Surrogate-model predictions for real and hypothetical materials (not simulated directly):

ML-r2SCAN+rVV10 predicts that orthorhombic Si2Sn2SbTe5 [No. 71] has a plasma frequency of 3.89 eV.
ML-HSE06+SOC predicts that the InGaAs (In content 81.25%)/InAlAs (In content 56.25%) heterojunction, pseudomorphic on InP(110) (remark: this method failed a lab check) has an electron barrier from the first layer into the second of 0.52 eV.